README: all listed values are machine-learned estimates of what the stated method would give and should not be cited as calculations or measurements. Some random noise has been added.

For Si containing the Pd interstitial attached to a vacancy with three Ge on neighbouring lattice sites (remark: all defects neutral), the incremental interstitial binding energy expected from ML-predicted HSE06 is 3.39 eV.
For an interface holding 14.0 atoms/nm² of S between Rh(001) and ScPO4(100) (zircon structure) (remark: this method failed a lab check: a work of adhesion's change between two substrates), ML-predicted r2SCAN+rVV10 gives the work of separation (relaxed, with the impurity staying on whichever surface gives the lower energy) as about 0.2 J/m2.
Result for an interstitial Mn atom sitting between the PdSi film and the Si(110) surface (remark: an idealized interface), ML-predicted r2SCAN level, interfacial segregation energy: -1.38 eV.
For the Cr3Si/Si(001) heterointerface hosting Al on the Si sublattice (remark: an idealized interface), ML-predicted r2SCAN gives the bulk-to-interface segregation energy as -1.2 eV.
If you need the work of separation for a film of Rh(111) on O-ended delafossite-type PdCoO2(0001) with Cl at 6.3 atoms per nm² at the interface (remark: not checked against measurements), ML-predicted r2SCAN gives 0.0 J/m2.
For the interfacial segregation energy for amorphous La0.9Ga0.1O1.5 on SiGe(001) with O at an interstitial site at the interface (remark: an idealized interface; a learned potential made the glass), the ML-predicted r2SCAN value is -0.2 eV.
For a system consisting of a pair of adjacent defects in wurtzite ZnO comprising a single Ru atom replacing Zn and a single Ti interstitial, the ML-predicted HSE06 pair binding strength (energy by which the neutral pair lies below its separate neutral constituents) is about 3.24 eV.
The ML-predicted r2SCAN result for the segregation energy (minimum dopant energy over interface sites minus its energy within the semiconductor) of the Ti_i defect at the Nb/Si(110) interface (remark: an idealized interface) is -1.82 eV.
This section concerns the Ir(111)/rhombohedral MoB2-type MoB2(10-14) stack with 8.6 atoms of H per square nanometre between the layers (remark: not checked against measurements), whose work of separation after relaxation in ML-predicted r2SCAN is 2.0 J/m².
We report the ML-predicted HSE06 binding energy for Se substituting for O next to the Zn-on-Ge substitution in quartz-type GeO2 (remark: all defects neutral) as 2.8 eV.
The ML-predicted r2SCAN value of the segregation energy (negative when the best interface site is more stable than a site inside the semiconductor) for the HfN (rock salt)/Si(110) heterointerface hosting Cu at an interstitial site (remark: an idealized interface) is -1.5 eV.
Method: ML-predicted r2SCAN; property: dopant segregation energy (best interface site relative to the semiconductor interior, negative if the interface is preferred); structure: the Si_Ge substitutional defect in the interfacial region of ScGe/Ge(001) (remark: an idealized interface); value: 0.3 eV.
Question: For an extra Ru atom between lattice sites and a single Y atom replacing Ge on neighbouring sites in SiGe, ordered as zinc blende (the real alloy is random), what is the pair binding energy (energy of the isolated neutral defects minus that of the neutral pair) in ML-predicted HSE06? Answer: about 2.7 eV.
Applied to substitutional Mn on the Ge site in the first coordination shell of interstitial Cu in Ge, ML-predicted HSE06 gives the neutral binding energy (referenced to the two isolated neutral defects, positive if pairing is favoured) as 1.8 eV.
